# Neural-network predictions for known or invented materials (not calculations)

Formula  Method  Remark  Young's modulus E [GPa]
amorphous Y-Nb-O (cation ratio Y:Nb = 87:13)  ML-r²SCAN+rVV10  a learned potential made the glass  113
amorphous silicon magnesium titanium oxide (Si0.49Mg0.44Ti0.07O1.56)  ML-r²SCAN+rVV10  a learned potential made the glass  95